Machine-learning estimates, not calculations

According to ML-HSE06, Sr on the Hf sublattice in the first coordination shell of a single K atom replacing Hf in monoclinic HfO2 (P21/c) has a binding energy when E_F lies at the host's own trapped hole's level of 0.01 eV.
According to ML-estimated HSE06, Mg on In's site next to S on O's site in bixbyite In2O3 has a binding energy (positive if they attract) (Mg_In(-1) + S_O(+6) → Mg_In–S_O(+5)) of 3.4 eV.
According to ML-predicted HSE06, the F_O-C_i pair in rutile TiO2 has a binding energy (attraction positive) for F_O(+1) + C_i(+1) → F_O–C_i(+2) of 0.08 eV.
According to ML-HSE06, a complex of a single Li atom replacing Ga and Ga on the N sublattice at nearest-neighbour separation in wurtzite GaN has a binding energy when E_F lies at the conduction band's bottom of 0.07 eV.
According to surrogate HSE06, a complex of substitutional Te on the S sublattice and a missing Zn atom in zinc-blende ZnS has a complex binding energy for total charge +1 of 2.17 eV.
At the ML-estimated HSE06 level, the nearest-neighbour configuration of substitutional F on the O site and one W atom in place of a host Ga atom in β-Ga2O3 shows a binding energy (positive if they attract) (F_O(+1) + W_Ga(+2) → F_O–W_Ga(+3)) of -0.87 eV.
At the surrogate HSE06 level, a P_Ca substitution next to a zinc atom occupying a calcium site in cubic CaF2 shows a binding energy (positive if they attract) (P_Ca(-2) + Zn_Ca(0) → P_Ca–Zn_Ca(-2)) of 1.08 eV.
According to surrogate HSE06, the nearest-neighbour configuration of the Mn_i defect and one Mn atom in an interstitial position in wurtzite AlN has an energy lowering upon pairing, Mn_i(+1) + Mn_i(+1) → Mn_i–Mn_i(+2) of 0.72 eV.
According to ML-predicted HSE06, a single Ni interstitial immediately neighbouring one O atom in place of a host C atom in diamond (C) has a binding energy (attraction positive) for O_C(-1) + Ni_i(0) → O_C–Ni_i(-1) of 3.4 eV.
At the ML-estimated HSE06 level, Sc at a site normally held by Ga next to Ta on the In sublattice in crystalline InGaZnO4, with Ga and Zn ordered in rows shows a charge-neutral pair binding energy of 0.13 eV.
According to surrogate HSE06, the Ca-on-B substitution next to the Fe interstitial in h-BN (P63/mmc) has an energy gain upon Ca_B(-1) + Fe_i(0) → Ca_B–Fe_i(-1) of 1.11 eV.
According to ML-HSE06, the Se-on-O substitution in the first coordination shell of a single As atom replacing Hf in hafnon, HfSiO4 has a binding energy for As_Hf(-1) + Se_O(0) → As_Hf–Se_O(-1) of 1.15 eV.
At the estimated HSE06 level, a complex of a vacancy left by a missing N atom and the Cl_N substitutional defect at nearest-neighbour separation in Si2N2O (Cmc21) shows a binding energy at E_F = the conduction band's bottom of -0.16 eV.
At the ML-estimated HSE06 level, a nearest-neighbor pair of interstitial C and Ga substituting for As in zinc-blende GaAs shows a binding energy of the -1 complex of 1.33 eV.
At the ML-HSE06 level, the Sn_Si-V_C pair in 3C-SiC (F-43m) shows a complex binding energy, Sn_Si(0) + v_C(+2) → Sn_Si–v_C(+2) of 1.22 eV.
According to surrogate HSE06, the Se-on-N substitution with the Mg_Si substitutional defect as its nearest neighbour in β-Si3N4 has a pair binding energy at total charge 0 of 1.34 eV.